Neural-network predictions for real and hypothetical materials (not simulated directly):

According to ML-r2SCAN with HSE06's shift, amorphous 71Bi2O3·29La2O3 (remark: a learned potential made the glass; this method failed a lab check) has an estimated optical gap E_opt from Tauc extrapolation of 3.1 eV.

At the ML model of the study of a defect (r2SCAN+rVV10, against HSE06's band edges) level, interstitial germanium (Ge_i) in K6InGe3Te5Se9 [P-1, No. 2] (remark: further charges may be stable) shows a formation energy of the defect with the Fermi level at mid-gap, under growth conditions that favour it of 1.5 eV.

According to ML-PBEsol, CaTiO3 [R-3c] has a shear modulus of 103 GPa.

At the ML-r2SCAN with HSE06 band edges level, oxygen replacing arsenic (O_As) in AsSe2 [C2, No. 5] (under the most favorable growth conditions for the defect) (remark: further charges may be stable) shows a defect formation energy at mid-gap of 1.5 eV.